Surrogate-model predictions

compound  case  method  migration energy [eV]
ZnO  interstitial Co in charge state 0, wurtzite  estimated r2SCAN  0.44